Provenance: each value below was estimated by a machine-learned model emulating the named method, and none was calculated or measured. Some random noise has been added.

As for silicon containing S occupying one Si site and the C_i defect as nearest neighbours, the defect-pair binding energy (all species neutral, positive for attraction) with ML-HSE06 comes out at 2.0 eV.
Q: What is the ML-r2SCAN+rVV10 interfacial work of separation (both surfaces relaxed, impurity retained by the one that binds it more strongly) for In(101) on fluorite-type BaF2(111) with Al impurities at 6.1e14 cm⁻² trapped beneath the film (remark: this method failed a lab check: a work of adhesion's change between two substrates)? A: about 0.64 J/m².
What does ML-r2SCAN give for the interfacial segregation energy of one B atom in an interstitial position at the plane of contact between amorphous Zr0.8Sc0.2O1.9 and Ge(001) (remark: an idealized interface; a learned potential made the glass)? -5.16 eV.
ML-HSE06 | Na at an interstitial site as a nearest neighbour of Fe at an interstitial site in SiGe, ordered as zinc blende (the real alloy is random) (remark: all defects neutral) | pairwise binding energy | 0.7 eV
Using ML-r2SCAN+rVV10, we find that the separation energy per unit area (after relaxation, impurity kept on the side that minimizes the energy) for Pd(001) bonded to O-ended PtCoO2(0001) (delafossite structure) with 8.5 atoms of S per square nanometre in between (remark: this method has passed no lab check, and failed one on pairs that react) is about 0.59 J/m2.
System: a film of CuPd(110) on Hf-ended SrHfO3(101) (orthorhombic perovskite structure) with 7.5 P atoms per square nanometre at the interface (remark: this method failed a lab check: a work of adhesion's change between two substrates); functional: ML-r2SCAN+rVV10; interfacial work of separation (both surfaces relaxed, impurity retained by the one that binds it more strongly): about 0.7 J/m2.
